These calculated values have been blurred a little, so none is exact.

The approximate HSE prediction for the (0/-) charge transition level below the CBM of Va_Al–F_O in α-Al2O3 (R-3c) is 6.6 eV.
For H_i–Va_Hf in HfO2 (Pca21) (remark: the host may rearrange around v_Hf–H_i(+2); a lower state of v_Hf–H_i(+2) may be missing; the host may rearrange around v_Hf–H_i(+1)), the (2+/+) charge transition level above the VBM at the approximate r²SCAN level of theory is about -0.06 eV.
Here the segregation energy with respect to a bulk site for the S dopant in a void of the amorphous Ti0.50(Si,Ge)0.50 contact layer on Si0.5Ge0.5 (wide sample 3, site 1, coordinated by 1 Ti, 3 Ge and 3 Si) is given by approximate r2SCAN (Ansatz, on VASP's structure) as about -2.21 eV.
We report the approximate HSE06+SOC conduction-band offset (second layer minus the first layer) for the SiGe (Ge fraction 0.75)–SiSn (Sn fraction 0.09375) heterointerface, strained to Si0.25Ge0.75 (001) as -0.32 eV.
The short answer is that the approximate r²SCAN E_seg (relative to bulk In0.25Ga0.75N) for Sb in place of N at the interface of In0.25Ga0.75N on GaN(0001) (0.71×10¹⁴ per cm²) is about 0.05 eV.
The (2+/+) charge transition level above the VBM that approximate HSE assigns to W on In's site in InGaZnO4 (P2/m, an ordered alloy) is 2.95 eV.
The approximate r²SCAN prediction for the max. E_TS over solute jumps of In migration by the vacancy mechanism in Sc2O3 (Ia-3, bixbyite, on Sc's site, paired with a vacancy of Sc, charge -3) is 2.64 eV.
The metastable (+/0) charge transition level above the VBM for Va_O–Ga_Zr in monoclinic O2Zr, according to approximate HSE, is 4.1 eV.
Modelling H_i–Si_Zr in monoclinic O2Zr (P21/c) with approximate HSE, one finds that the E_bind (E_F = E_v + E_g/2, energy released on pairing) is about 1.11 eV.
Going by approximate HSE, the metastable (5+/4+) charge transition level above the VBM for N_O–Mg_Zr in monoclinic O2Zr (remark: Mg_Zr–N_O(+5) has rearranged away from the named sites; Mg_Zr–N_O(+5) may not be converged) should be 1.3 eV.
In the approximate r²SCAN description of Sn substituting for Ge at the interface between GaAs and the Ge(110) substrate (1.46 x 10^14 cm^-2), the energy difference ΔE for Ge-site substitution in bulk-like Ge, measured from the main interface site is about 0.12 eV.
For substitutional P on Ge site 7 (3 Ti, 1 Ge and 2 Si neighbors) in plane 1 of the amorphous Ti0.50(Si,Ge)0.50/Si0.5Ge0.5 contact (wide sample 2), we find the approximate HSE06 (VASP, unrelaxed) ΔΦ_Bn to be -0.17 eV.
According to approximate r2SCAN+rVV10 with HSE06 band edges, the conduction-band offset (top layer minus the bottom layer) for 1L-GeI2/1L-HfS3 equals about 1.3 eV.
For a system consisting of 1L-PtSeS/1L-WSTe (remark: unreliable, as it has next to no gap), the approximate r2SCAN+rVV10 with HSE06 band edges conduction-band offset (top layer minus the bottom layer) is -1.14 eV.
The predicted valence-band offset (first layer minus the second layer) for SrHfO3/LaScO3 on BaSnO3(001), using approximate dielectric-dependent hybrid+SOC, is about -0.54 eV.
